# Approximate values from a learned model for real and hypothetical materials (not simulated directly)

| crystal | theory | remark | ΔE_v (first layer relative to the second layer) [eV] |
|---|---|---|---|
| junction between BaZrxTi1−xO3 (x = 0.5) and BaSnxGe1−xO3 (x = 0.5), (001) orientation, at the in-plane lattice constant of SrZr0.75Sn0.25O3 | an ML model of a dielectric-dependent hybrid+SOC | this method failed a lab check | 0.0 |